Surrogate-model predictions

When a defect pair of K on the Si site and interstitial H in α-quartz SiO2 [P3221, #154] is calculated with estimated hybrid DFT (HSE06), the pair binding energy for (K_Si-H_i)²⁺ formed from K_Si⁺ + H_i⁺ (isolated defects minus complex) is 1 eV.